Surrogate-model predictions

formula & theory & remark & W$_{sep}$ [J/m^2] \\
\hline
cubic RuAl (110)/tetragonal CuInS$_2$ (101) stack & estimated r2SCAN+rVV10 & this method failed a lab check: work of separation & 1.95 \\
orthorhombic Co$_2$Si (100)/monoclinic PbTi$_3$O$_7$ (100) stack & estimated r2SCAN+rVV10 & this method failed a lab check: work of separation & 1.41 \\
trigonal Ti$_2$O (0001)/hexagonal Li$_3$P (10$\bar{1}$0) stack & estimated r2SCAN+rVV10 & this method failed a lab check: work of separation & 1.71 \\
body-centered tetragonal In (001)/monoclinic LaNbO$_4$ (110) stack & estimated r2SCAN+rVV10 & this method failed a lab check: work of separation & 0.65 \\
orthorhombic TiP$_2$S$_6$ (110)/orthorhombic Ag$_3$AsS$_4$ (110) stack & estimated r2SCAN+rVV10 & - & 0.29 \\
B$_{27}$-TiB (001)/fcc Co (100) stack & estimated r2SCAN+rVV10 & - & 4.42 \\
CsCl-type ThTe (111)/tetragonal K$_2$MgH$_4$ (001) stack & estimated r2SCAN+rVV10 & this method failed a lab check: work of separation & 0.48 \\
tetragonal ZrSiSe (001)/TaN (10$\bar{1}$0) [P$\bar{6}$m2] stack & estimated r2SCAN+rVV10 & - & 0.41 \\
AlB2-type YSi$_2$ (10$\bar{1}$1)/hexagonal Hf$_5$Ge$_3$ (0001) stack & estimated r2SCAN+rVV10 & - & 2.79 \\
R-3m Bi(0001) on P-3m1 Ni2In3(10-10) & estimated r2SCAN+rVV10 & - & 1.08 \\
tetragonal Zr$_3$Te (101)/tetragonal ScPO$_4$ (100) stack & estimated r2SCAN+rVV10 & this method failed a lab check: work of separation & 1.22 \\
Fm-3m LaMg3(100) on F-43m SiGe(110) & estimated r2SCAN+rVV10 & this method failed a lab check: work of separation & 2.27 \\